* LaAgFe2Al (I-4m2): ML-r2SCAN ρλ product along the best axis 19 ×10⁻¹⁶ Ω m²
* Y6Co6Cu5Rh4 (P-62m): ML-r2SCAN ρλ product along the best axis 23 ×10⁻¹⁶ Ω m²
* Zn2Ag3MoPd8 (P-4m2): ML-r2SCAN ρλ product along the best axis 14 ×10⁻¹⁶ Ω m²
* Ba4Sr2Ca3Mn3O18 (P4/mmm): ML-r2SCAN+U ρλ product along the best axis 54 ×10⁻¹⁶ Ω m²
* Mg3MnIn2CoPd (P-6m2): ML-r2SCAN ρλ product along the best axis 18 ×10⁻¹⁶ Ω m²
* Sr3MgGa2 (P4/mmm): ML-r2SCAN ρλ product along the best axis 15 ×10⁻¹⁶ Ω m²
* Ca2Au2Ga (C2/m): ML-r2SCAN ρλ product along the best axis 14 ×10⁻¹⁶ Ω m²
* Sr4AuP2 (Imma): ML-r2SCAN+rVV10 ρλ product along the best axis 54 ×10⁻¹⁶ Ω m²
* Ba2Sc3Sn5Rh2S18 (P4/mmm): ML-r2SCAN ρλ product along the best axis 60 ×10⁻¹⁶ Ω m²
* ScAu2Al2 (P4/nmm): ML-r2SCAN ρλ product along the best axis 12 ×10⁻¹⁶ Ω m²
* EuRhCr3 (I4mm): ML-r2SCAN ρλ product along the best axis 14 ×10⁻¹⁶ Ω m²
* Pd2TeO6 (P42/mnm): ML-r2SCAN ρλ product along the best axis 54 ×10⁻¹⁶ Ω m²
* Ba21Zr2Ni2Ge29Mo14 (P1): ML-r2SCAN ρλ product along the best axis 49 ×10⁻¹⁶ Ω m²
* Nb3Mn2Al3 (Immm): ML-r2SCAN ρλ product along the best axis 14 ×10⁻¹⁶ Ω m²
* Lu2ZnAg (P4/mmm): ML-r2SCAN ρλ product along the best axis 12 ×10⁻¹⁶ Ω m²
* BaPt3GaP (Cmcm): ML-r2SCAN ρλ product along the best axis 19 ×10⁻¹⁶ Ω m²